{"formula": "amorphous Y0.9Hf0.1O1.55 gate dielectric on InAlAs2", "xc": "ML-r2SCAN with hybrid band edges", "remark": "a learned potential made the glass; this method failed a lab check", "conduction-edge offset (barrier for electrons) [eV]": 1.68}
{"formula": "CaNi2As2", "sg": "I4/mmm", "xc": "ML-r²SCAN", "estimated E_g [eV]": 0.00}
{"formula": "Rh3Te2/N-terminated diamond (111)", "xc": "ML-r2SCAN with HSE06 band edges", "remark": "this method failed a lab check", "n-type Schottky barrier height [eV]": 0.90}
{"formula": "Au4Pd5Ti", "sg": "Cmmm, #65", "xc": "ML-r²SCAN", "bulk modulus [GPa]": 173}